| compound | space group | case | functional | remark | result |
|---|---|---|---|---|---|
| Y9AlNi6BW2 | I-4c2, no. 120 | - | ML-r2SCAN | without LO-TO splitting | highest Γ-point phonon frequency 463 cm-1 |
| GeRu2Ga2C | P4/mmm, no. 123 | - | ML-r2SCAN | - | estimated energy gap 0.00 eV |
| Si3N4 (10−10) (α-silicon nitride structure) with a Zr (0001) overlayer | - | - | ML-r²SCAN+rVV10 | this method failed a lab check | W_sep 3.76 J m-2 |
| Si0.5Ge0.5/Si0.09375Ge0.90625 on Al0.125Ga0.875As0.75Sb0.25(001) | - | - | ML-HSE06+SOC | this method failed a lab check | conduction band offset Ec(Si0.09375Ge0.90625) − Ec(Si0.5Ge0.5) 0.27 eV |
| Hf2Ga/AlSb (001) interface | - | - | ML-r²SCAN with HSE06 band edges | this method failed a lab check | electron barrier height 0.97 eV |
| Zr-terminated CaZrO3 (010) (orthorhombic perovskite structure) with a Cr (110) overlayer | - | - | ML-r²SCAN+rVV10 with HSE06 band edges | - | electron barrier height 1.64 eV |
| amorphous Ti46Sb27Al27 oxynitride with 14% N | - | - | ML-r²SCAN with HSE06's shift | a learned potential made the glass; this method failed a lab check | estimated Tauc bandgap Eg 3.50 eV |
| film of rhombohedral CuInO2 (11-20) on SnSe (100) [Pnma] | - | - | ML-r²SCAN+rVV10 | this method failed a lab check | W_sep 0.80 J m-2 |
| K2WSe4 | Pnma, no. 62 | - | ML-r2SCAN | - | estimated energy gap 1.51 eV |
| SmMg2Br7 | P41212 | - | ML-r2SCAN | - | G 9.6 GPa |
| Y(IrO3)F(001) slab | P21/m, no. 11 | from the bulk band edges | ML-HSE06 | - | E_vac − E_VBM 6.33 eV |
| Mg5Co2ZnSn2 | P4/mbm | - | ML-r2SCAN | - | formation enthalpy 0.00 eV/atom |